ML estimates for real and hypothetical materials (not first-principles results).

Q: What does ML-r²SCAN give for Mg4Al2N in P3m1?
A: The minimum unscreened plasma frequency is 2.5 eV.

Task: estimate the ML-r²SCAN result for Pt₄HfMgSi₂ in Amm2.
Answer: universal elastic anisotropy index 0.7

Q: What does ML-r²SCAN give for Ru₃FeSi₄ in R3?
A: The Poisson's ratio σ is 0.29.

Q: What does ML-r²SCAN give for barium metatantalate in Pnma?
A: The single-crystal elastic constant C66 is 69 GPa.

Task: estimate the ML-r²SCAN result for Ni₈Al₃MnSc₆La₂ in Cc.
Answer: volume-normalised absorption cross-section of a small spherical particle in water over 400–700 nm 16 μm²/μm³

Task: estimate the ML-r²SCAN result for NiPd₇P₂Te₂ in I4/mmm.
Answer: electrical resistivity times electron MFP 16 ×10⁻¹⁶ Ω m²

Task: estimate the ML-r²SCAN result for Co₇Sc₁₂H₁₆ in P6/mmm.
Answer: modulus of elasticity in tension 146 GPa

Task: estimate the ML-r²SCAN result for the (121) surface of BaZrO3 in Imma.
Answer: height of occupied surface states above the valence-band maximum (VBM) 0.25 eV

Task: estimate the ML-r2SCAN+rVV10 result for Si₂₀H₂₀CoN₂O₈ in P-1.
Answer: largest phonon frequency in the Brillouin zone 2647 cm-1

Q: What does ML-r2SCAN+rVV10 give for GaAu₂Te₃ in Cc?
A: The Pugh's ductility index (B/G) is 4.2.

Task: estimate the ML-r²SCAN result for Ta2Ir4GeSi in P4/mmm.
Answer: single-crystal elastic constant C12 205 GPa

Q: What does ML-r²SCAN give for Ti5Ge3C in P63/mcm?
A: The density is 6.0 g cm⁻³.